Formula  Symmetry  System  Method  Remark  Result
Ba2SrLa2NdFe3O12  P-1  (001) surface, from the bulk band edges  ML-r2SCAN+U  4f levels left out  ionization energy 3.87 eV
bilayer ScHI  -  -  ML-r2SCAN+rVV10  this method failed a lab check  work of separation 0.246 J/m²
Ba4MgV2I2N8  No. 5  -  ML-r2SCAN  without LO-TO splitting  highest zone-center phonon 1216 cm⁻¹
Pt2Si5  No. 15  -  ML-r2SCAN  -  shear modulus 60 GPa
amorphous Ge23Si13Ga7S55Te2  -  -  ML-r2SCAN+D3  a learned potential made the glass  predicted gap without tail states 2.10 eV
amorphous Ni55B45  -  -  ML-r2SCAN  a learned potential made the glass  density 7.33 g/cm³
TbAs (100)/ZnO (11-20)  -  -  ML-r2SCAN+rVV10  this method failed a lab check  work of separation 1.39 J/m²
MgBe4Se2S3  No. 44  -  ML-r2SCAN+rVV10, without spin-orbit coupling, averaged at 300 K, over all directions  -  mean hole mass 0.69 mₑ
BaZrGeO5  No. 15  -  ML-r2SCAN  without LO-TO splitting  highest zone-center phonon 845 cm⁻¹
MnFeB2  No. 11  (001)-oriented surface  ML-r2SCAN  -  work function 4.20 eV
Sc5RuIr4  No. 123  (001)-oriented surface  ML-r2SCAN  -  surface energy 2.23 J/m²
NiScS2  P3m1  (11-20) surface  ML-r2SCAN  -  adsorption energy of H by r2SCAN -0.06 eV
Pb2ZrTcO6  No. 99  paired Tc-on-Zr and Zr-on-Tc antisites, charge: 0  ML-r2SCAN  -  energy to exchange two nearby atoms 0.49 eV
monolayer GeS on Sn(101)  -  -  ML-r2SCAN+rVV10 with HSE06 band edges  this method failed a lab check  electron barrier 1.02 eV
CdRuF6  No. 148  -  ML-r2SCAN  -  electron effective mass 18.9 electron masses
PdAs2 (100)/InGaP2 (100) [zincblende (110)]  -  -  ML-r2SCAN+rVV10  this method failed a lab check  work of separation 1.11 J/m²
amorphous Ti31Ga15Se54  -  -  ML-r2SCAN+rVV10  a learned potential made the glass  Young's modulus 51.3 GPa
Ba2BiI  No. 166  hydrogen interstitial (H_i)  an ML model of the study of a defect (r2SCAN, against HSE06's band edges)  further charges may be stable  defect's formation energy in mid-gap, under the growth that favours it 1.09 eV
interface between TaRu and SiGe (001)  -  -  ML-r2SCAN  -  interface energy 0.20 J/m²
MgCd2Be2S5  No. 119  -  ML-r2SCAN  -  formation energy -1.10 eV per atom
CaMoO4 (112) covered by Ni (001)  -  -  ML-r2SCAN+rVV10 with HSE06 band edges  -  electron barrier 0.74 eV
PbBe15O16  No. 143  -  ML-r2SCAN  -  bulk modulus 193 GPa
TiO2 (100) (P42/mnm) on top of BaMg2As2 (10-11)  -  -  ML-r2SCAN+rVV10 with HSE06 band edges  -  valence offset (film less substrate) -3.04 eV
Y10IrNi3  No. 194  (10-11)-oriented surface  ML-r2SCAN  -  work function 3.11 eV